Surrogate-model predictions

α-quartz SiO$_{2}$ [P3$_{2}$21, trigonal], oxygen-vacancy-assisted migration of oxygen-site fluorine, 3+ charge state by ML-r2SCAN -> migration barrier 3.41 eV
YOF [R-3m], vanadium migration by the interstitial mechanism, rhombohedral, charge +3 by surrogate HSE06 -> migration barrier 1.85 eV
zinc blende Si$_{0.5}$Ge$_{0.5}$, Ta$_{Si}$–P$_{Ge}$ complex, an ordered alloy by ML-HSE06 (remark: shallow levels aren't counted) -> (2+/+) double donor level above the valence band 0.21 eV
wurtzite BeO [P6$_{3}$mc, hexagonal], vanadium diffusing interstitially, 1+ charge state by estimated r2SCAN -> migration barrier 1.85 eV
Si2N2O [Cmc21], As on Si's site next to a vacancy of Si by estimated HSE06 -> E$_{bind}$ (isolated defects minus complex) for (As$_{Si}$-V$_{Si}$) (q = -3) from As$_{Si}$ (q = -1) + V$_{Si}$ (q = -2) 2.49 eV
zinc blende GaAs [F-43m, cubic], O$_{i}$–Be$_{i}$ complex by ML-estimated HSE06 (remark: shallow levels aren't counted) -> (2+/0) transition level above the valence band 1 eV
3C-SiC [F-43m, cubic], silicon-vacancy-assisted migration of silicon-site nickel, neutral charge state by ML-predicted r2SCAN -> migration barrier 4.58 eV
wurtzite GaN [P6$_{3}$mc, hexagonal], gallium-vacancy-assisted migration of gallium-site iron, 2- charge state by ML-r2SCAN -> migration barrier 2.15 eV
2H-AlN, Se$_{N}$–Sb$_{Al}$ complex by ML-HSE06 -> E$_{bind}$ (isolated defects minus complex) for (Sb$_{Al}$-Se$_{N}$) (q = +1) from Sb$_{Al}$ (q = 0) + Se$_{N}$ (q = +1) 0.53 eV
θ-Al$_{2}$O$_{3}$ [C2/m, monoclinic], Zr$_{Al}$–Ag$_{Al}$ complex by ML-predicted HSE06 -> E$_{bind}$ (isolated defects minus complex) for (Ag$_{Al}$-Zr$_{Al}$) (q = -1) from Ag$_{Al}$ (q = -2) + Zr$_{Al}$ (q = +1) 1.26 eV
GaSb [F-43m], W migration by the vacancy mechanism, zinc-blende, on Ga's site, paired with a vacancy of Ga, charge +2 by ML-predicted r2SCAN -> migration barrier 1.91 eV
c-Si, Co$_{i}$–N$_{Si}$ complex by surrogate HSE06 -> E$_{bind}$ (isolated defects minus complex) for (N$_{Si}$-Co$_{i}$) (q = 0) from N$_{Si}$ (q = -1) + Co$_{i}$ (q = +1) 1.57 eV
monoclinic HfO$_{2}$, Y$_{Hf}$–In$_{Hf}$ complex by ML-HSE06 -> E$_{bind}$ (isolated defects minus complex) for Fermi level at the host's own trapped hole's level 0.85 eV
2H-MoS$_{2}$, Mn$_{Mo}$–Al$_{Mo}$ complex by ML-estimated HSE06 -> E$_{bind}$ (isolated defects minus complex) for (Al$_{Mo}$-Mn$_{Mo}$) (q = -2) from Al$_{Mo}$ (q = -2) + Mn$_{Mo}$ (q = 0) 0.63 eV
CuAu-I ordered InGaAs2 [P-4m2], C on In's site next to Mo on Ga's site, an ordered alloy by ML-estimated HSE06 -> E$_{bind}$ (isolated defects minus complex) for (C$_{In}$-Mo$_{Ga}$) (q = +2) from C$_{In}$ (q = +1) + Mo$_{Ga}$ (q = +1) -0.06 eV
rock salt MgO, Na$_{Mg}$–Hf$_{Mg}$ complex by ML-predicted HSE06 -> E$_{bind}$ (isolated defects minus complex) for (Hf$_{Mg}$-Na$_{Mg}$) (q = 0) from Hf$_{Mg}$ (q = +1) + Na$_{Mg}$ (q = -1) 0.52 eV
cubic Y$_{2}$O$_{3}$, Ta$_{Y}$–Sn$_{Y}$ complex by ML-HSE06 (remark: shallow levels aren't counted) -> (3+/+) transition level above the valence band 3.42 eV
InGaZnO$_{4}$ [P2/m, monoclinic], Zr$_{In}$–La$_{Ga}$ complex, an ordered alloy by surrogate HSE06 -> E$_{bind}$ (isolated defects minus complex) for (La$_{Ga}$-Zr$_{In}$) (q = +1) from La$_{Ga}$ (q = 0) + Zr$_{In}$ (q = +1) 0.16 eV
monoclinic ZrO$_{2}$, Sn$_{Zr}$–Cl$_{O}$ complex by surrogate HSE06 -> E$_{bind}$ (isolated defects minus complex) for (Cl$_{O}$-Sn$_{Zr}$) (q = +4) from Cl$_{O}$ (q = +3) + Sn$_{Zr}$ (q = +1) -0.03 eV
C [Fd-3m], I migration by the interstitial mechanism, diamond-cubic, charge +3 by ML-r2SCAN -> migration barrier 5.56 eV
rhombohedral LaAlO$_{3}$, Cu$_{i}$–Ti$_{La}$ complex by surrogate HSE06 (remark: shallow levels aren't counted) -> (0/-) acceptor level below the conduction band 0.19 eV
diamond-cubic Ge [Fd-3m, cubic], hafnium diffusing interstitially, 1+ charge state by ML-HSE06 -> migration barrier 1.9 eV
HfSiO$_{4}$ [I4$_{1}$/amd, tetragonal], Zr$_{Hf}$–Ti$_{Hf}$ complex by estimated HSE06 -> E$_{bind}$ (isolated defects minus complex) for neutral defects -0.02 eV
AlAs [F-43m], O migration by the interstitial mechanism, zinc-blende, charge 0 by ML-predicted r2SCAN -> migration barrier 2.06 eV